Read every value below as a machine-learned estimate of what the stated method would give, not as a calculation or measurement. Some random noise has been added.

The ML-predicted HSE06 number for the E$_b$ for neutral pair from neutral constituents (energy released on pairing) of the Hf$_{Ge}$–Ga$_{Ge}$ center in Ge is about -0.3 eV.
For Mg on Si's site next to interstitial Zr in zinc-blende SiGe (F-43m, an ordered alloy), we find the ML-predicted HSE06 E_b (neutral defects, energy cost of separating the pair) to be 2.2 eV.
At the ML-predicted HSE06 level, the E_b for neutral defects (positive means attraction) for a complex of Ca on a lattice site and Na on a lattice site in diamond-cubic germanium is 3.15 eV.
For the Fe_Ge–Zn_Ge complex in zinc-blende Si0.5Ge0.5 (an ordered alloy), the pairing energy for neutral defects (positive if bound) at the ML-predicted HSE06 level of theory is 0.65 eV.
Next is a Co–P defect pair (Co_i–P_Ge) in diamond-cubic Ge (Fd-3m, No. 227), where ML-predicted HSE06 puts the E_b for neutral defects (energy released on pairing) at about 1.07 eV.
Entry for the vacancy-centred STe2V cluster in Si-I (remark: all defects neutral): ML-predicted HSE06 overall binding energy = about 8.5 eV.
The ML-predicted HSE06 result for the Eb for neutral defects (energy cost of separating the pair) of a Ni interstitial adjacent to a Cr interstitial in zinc-blende SiGe (alloy with ordered site occupancy) is about 1.2 eV.
Q: What is the ML-predicted HSE06 complex binding energy (neutral defects, energy cost of separating the pair) for the manganese–cobalt complex (Mn_i–Co_Ge) in zinc-blende GeSi (F-43m, no. 216, chemically ordered alloy)? A: 2.14 eV.
Estimated pair binding energy for neutral defects (positive if bound) for the zirconium–vacancy pair (Zr_Ge–V_Ge) in Ge (ML-predicted HSE06): 2.54 eV.
Q: What is the ML-predicted HSE06 trapping energy (energy released when the neutral cluster binds one more neutral interstitial) for an extra Ru atom between lattice sites bound to a complex of one vacancy and one S on adjoining lattice sites in diamond-cubic Ge (Fd-3m)? A: 3.59 eV.
ML-predicted HSE06 predicts the binding energy (positive if bound) for neutral pair from neutral constituents for a Ta interstitial complexed with a Pd substitutional on Ge (Ta<sub>i</sub>–Pd<sub>Ge</sub>) in zinc-blende Si<sub>0.5</sub>Ge<sub>0.5</sub> (compositionally ordered alloy) to be 2.2 eV.
ML-predicted HSE06 total neutral-cluster binding energy for a dopant-vacancy complex of composition SbGa3V in diamond-cubic Ge: about 3.3 eV.
